Estimated by a model fitted to DFT

- TaSb2(10-1)/SrS2(100) interface: surrogate r2SCAN+rVV10 (remark: this method failed a lab check: work of separation) work of separation (WoS) 0.6 J/m^2